Estimates only: a machine-learned model predicted what each named method would give, and no value below is a calculation or measurement. Some random noise has been added.

Estimated HSE06 puts the association energy for neutral defects (energy cost of separating the pair) for a substitutional Fe impurity at the Ge site adjacent to a Cr interstitial in zinc-blende Si₀.₅Ge₀.₅ (an ordered alloy) at 1.96 eV.
With exchange and correlation described by estimated r2SCAN, the segregation energy (best interface site versus semiconductor bulk, negative values favour pile-up) for a single W interstitial at the interface that SiGe (110) forms with Ir₂Si (remark: an idealized interface) is -2.54 eV.
This section concerns the Mo_i–Zr_i pair in 3C-SiC, whose pairing energy (> 0 is attractive) for neutral defects in estimated HSE06 is 3.8 eV.
The neutral-pair binding energy (positive when the pair is more stable than its separate neutral parts) obtained with estimated HSE06 for an added W atom on top of the layer in the first coordination shell of a single Cu adatom in 1L WS₂ is 0.5 eV.
The estimated HSE06 prediction for the binding energy of a complex of a single Mo vacancy and an added Mo atom on top of the layer at nearest-neighbour separation in 1L MoTe₂ (remark: all defects neutral) is about 3.69 eV.
For a system consisting of the Cd–Ta complex (Cd_Ge–Ta_i) in tetragonal GeO2, the estimated HSE06 binding energy (positive means attraction) for neutral defects is 5.78 eV.
